Compound & Symmetry & Case & Functional & Result \\
\hline
InFeBiP$_{2}$Pd$_{3}$ & P2/m & - & ML-DFT-r2SCAN & real part of the dielectric function at 633 nm -2 \\
In3V8W4S24 & P1 & - & ML-DFT-r2SCAN & θ$_{CW}$ -19 K \\
Ti$_{4}$Al$_{3}$O$_{12}$ & R$\bar{3}$ & - & ML-r2SCAN+U shifted to the HSE06 gap & photon energy hν at the 10 per micron onset of direct absorption 1.2 eV \\
Ag$_{2}$Pd$_{4}$La$_{3}$ & R$\bar{3}$ & - & ML-DFT-r2SCAN & interband imaginary permittivity ε″ at 1.25 eV 23 \\
Zn$_{4}$RhSnLa$_{2}$ & Amm2 & - & ML-DFT-r2SCAN & interband imaginary permittivity ε″ at 3 eV 14 \\
B$_{2}$S$_{5}$ & Cmc2$_{1}$ & - & ML-r2SCAN+rVV10 shifted to the HSE06 gap & predicted blueshift of the absorption onset from the bandgap 0.32 eV \\
SnLi$_{3}$Si$_{3}$O$_{9}$F & C2/m & 300 K & ML-DFT-r2SCAN & heat-capacity-weighted anharmonic linewidth (% of frequency) 2.8 \\
SeFeInGa$_{4}$ & P4/mmm & - & ML-DFT-r2SCAN & formation enthalpy with spin-orbit coupling -0.1 eV per atom \\
VAs$_{2}$Se$_{6}$ & R3 & - & ML-r2SCAN+rVV10 & maximum sphere-projected spin moment 1.3 μB \\
CuCrGeAs & P4/nmm & - & ML-DFT-r2SCAN & vibrational Helmholtz energy A$_{vib}$ at 50 K 30 meV atom⁻¹ \\
NbK$_{3}$O$_{4}$ & C2/c & 300 K & ML-DFT-r2SCAN & lattice thermal conductivity along the c axis 0.9 W m-1 K-1 \\
Au$_{3}$Co$_{6}$Ca$_{4}$Li$_{2}$Ba$_{3}$ & R3m & - & ML-DFT-r2SCAN & interband imaginary permittivity ε″ at 2 eV 14 \\